Estimates, from a fitted model

ML-estimated bulk modulus [gigapascals]
As₆S₂O₁₅ is 21.6
Li2HgO2 is 53
Sr₉YbGa₃As₁₀ (strontium ytterbium gallium arsenide) is 47.5
YFe₄Zn₁₂ intermetallic is 106
Zn₀.₁₅Au₀.₈₅ intermetallic is 152
Al0.75Ga0.25Te0.92 is 26.3
NbGa₂ intermetallic is 130
CoClF is 40.9
KSrAsO₄ is 57
NbFeNi intermetallic (Fm3̄m, no. 225) is 203
Mg0.25Cd0.75H2SO5 is 47.3
Ag₂Te₃W₃O₁₆ is 55
Sr(MnBi3)4 is 43.7
Zn₃Bi₂ intermetallic (P3̄m1, no. 164) is 45.6
Sb41Ir8 is 86
Pt0.05Ir0.95 is 351